Task: estimate the ML-HSE06 + SOC result for an AlxGa1−xN (x = 0.625)/InxAl1−xN (x = 0.125) heterostructure, pseudomorphic on GaN(0001) (remark: this method failed a lab check).
Answer: hole barrier from the first layer into the second 0.07 eV

Q: What does ML-HSE06 + SOC give for a ZnSe/Si1−xGex (x = 0.8125) heterostructure, pseudomorphic on Si0.75Ge0.25(001) (remark: this method failed a lab check)?
A: The hole barrier from the first layer into the second is -1.33 eV.

Q: What does ML-HSE06 + SOC give for a GaAs1−xSbx (x = 0.875)/InAs1−xPx (x = 0.125) heterostructure, pseudomorphic on AlAs0.55Sb0.45(001) (remark: this method failed a lab check)?
A: The hole barrier from the first layer into the second is 0.65 eV.

Task: estimate the ML-HSE06 + SOC result for an In0.5Al0.4375Ga0.0625As/InP1−xSbx (x = 0.375) heterostructure, pseudomorphic on GaSb(001) (remark: this method failed a lab check).
Answer: hole barrier from the first layer into the second -0.25 eV

Q: What does ML-HSE06 + SOC give for a Si1−xSnx (x = 0.03125)/Si1−xGex (x = 0.25) heterostructure, pseudomorphic on Si(001) (remark: this method failed a lab check)?
A: The hole barrier from the first layer into the second is -0.13 eV.

Task: estimate the ML-HSE06 + SOC result for AlAs0.0625Sb0.9375/Hg0.5625Zn0.4375S0.375Te0.625 on InP(001) (remark: this method failed a lab check).
Answer: hole barrier from the first layer into the second 0.31 eV

Task: estimate the ML-HSE06 + SOC result for an In0.25Ga0.75As0.75Sb0.25/In0.5Ga0.5P0.625Sb0.375 heterostructure, pseudomorphic on InP(001) (remark: this method failed a lab check).
Answer: hole barrier from the first layer into the second 0.05 eV

Task: estimate the ML-HSE06 + SOC result for an Al0.875Ga0.125As0.0625Sb0.9375/ZnxCd1−xTe (x = 0.3125) heterostructure, pseudomorphic on CdSe0.5Te0.5(110) (remark: this method failed a lab check).
Answer: hole barrier from the first layer into the second 0.46 eV

Q: What does ML-HSE06 + SOC give for a HgxZn1−xS (x = 0.4375)/ZnSe heterostructure, pseudomorphic on Ge(110) (remark: this method failed a lab check)?
A: The hole barrier from the first layer into the second is -0.25 eV.

Task: estimate the ML-HSE06 + SOC result for an InAs0.75P0.0625Sb0.1875/ZnTe heterostructure, pseudomorphic on MgS0.5Se0.5(110) (remark: this method failed a lab check).
Answer: hole barrier from the first layer into the second 0.38 eV

Q: What does ML-HSE06 + SOC give for an InxGa1−xSb (x = 0.4375)/InP heterostructure, pseudomorphic on In0.625Al0.375As(001) (remark: this method failed a lab check)?
A: The hole barrier from the first layer into the second is 1.35 eV.

Q: What does ML-HSE06 + SOC give for an InxGa1−xAs (x = 0.0625)/AlAs1−xSbx (x = 0.1875) heterostructure, pseudomorphic on AlAs(001) (remark: this method failed a lab check)?
A: The hole barrier from the first layer into the second is 0.22 eV.